Machine-learning estimates, not calculations

{"formula": "Cmcm NiB(110) on F-43m GaAs(110)", "xc": "ML-estimated r2SCAN+rVV10", "remark": "this method failed a lab check: work of separation", "work of separation [J/m²]": 1.92}
{"formula": "Nb3Si(100)/TaC(100) interface", "xc": "ML-estimated r2SCAN+rVV10", "work of separation [J/m²]": 2.89}
{"formula": "Ru5Si3(110)/NbAu2(10-10) interface", "xc": "ML-estimated r2SCAN+rVV10", "work of separation [J/m²]": 4.97}
{"formula": "TaC(100)/Ta2Se(001) interface", "xc": "ML-estimated r2SCAN+rVV10", "work of separation [J/m²]": 0.8}
{"formula": "P6/mmm LaCu2(10-11) on Fm-3m LiI(100)", "xc": "ML-estimated r2SCAN+rVV10", "remark": "this method failed a lab check: work of separation", "work of separation [J/m²]": 0.56}
{"formula": "Mo3Te4(10-11)/CaTe(100) interface", "xc": "ML-estimated r2SCAN+rVV10", "remark": "this method failed a lab check: work of separation", "work of separation [J/m²]": 0.4}
{"formula": "Pd2Si(10-10)/cubic ZrO2(110) interface", "xc": "ML-estimated r2SCAN+rVV10", "remark": "this method failed a lab check: work of separation", "work of separation [J/m²]": 1.64}
{"formula": "Co2Si(001)/CuS(0001) interface", "xc": "ML-estimated r2SCAN+rVV10", "work of separation [J/m²]": 2.21}
{"formula": "V2GaC(0001)/TiAl(101) interface", "xc": "ML-estimated r2SCAN+rVV10", "work of separation [J/m²]": 5.15}
{"formula": "YAg(110)/Pd5B2(100) interface", "xc": "ML-estimated r2SCAN+rVV10", "work of separation [J/m²]": 3.61}
{"formula": "Pt(111)/LaSe(100) interface", "xc": "ML-estimated r2SCAN+rVV10", "work of separation [J/m²]": 3.07}
{"formula": "RbO(011)/YOF(0001) interface", "xc": "ML-estimated r2SCAN+rVV10", "work of separation [J/m²]": 0.24}